Surrogate-model predictions for materials that may not exist (not simulated directly).

We ran ML-r2SCAN on CrNb4Co10As5 (space group R-3m) and found that its spin polarisation of current is 72 %.

When hexagonal Mn1 S6 Se2 Te1 Ti3 (space group P-6) is calculated with ML-r2SCAN, the spin polarisation of current is 3 %.

We ran ML-r2SCAN on Co3Zn (space group I4/mmm) and found that its spin polarisation of current is 71 %.

We ran ML-r2SCAN on V4NiZn5 (space group Cmcm) and found that its spin polarisation of current is 3 %.

When NbVNi14 (space group P4/mmm) is calculated with ML-r2SCAN, the spin polarisation of current is 16 %.

When LaCaMnGe2 (space group I-4m2) is calculated with ML-r2SCAN, the spin polarisation of current is 25 %.

When monoclinic Co1 Y8 Zn2 (space group C2/m) is calculated with ML-r2SCAN, the spin polarisation of current is 12 %.

When monoclinic Co7 Ga3 (space group C2/m) is calculated with ML-r2SCAN, the spin polarisation of current is 85 %.

When cubic Cu1 Mn1 Pd1 Rh1 (space group F-43m) is calculated with ML-r2SCAN, the spin polarisation of current is 11 %.

When monoclinic Ir1 Ni1 Sb6 (space group C2/m) is calculated with ML-r2SCAN, the spin polarisation of current is 30 %.

We ran ML-r2SCAN on La4Mn2Cu4O2F5 (space group P4/mmm) and found that its spin polarisation of current is 1 %.

When Ba2BiCuO6 (space group I4/mmm) is calculated with ML-r2SCAN, the spin polarisation of current is 18 %.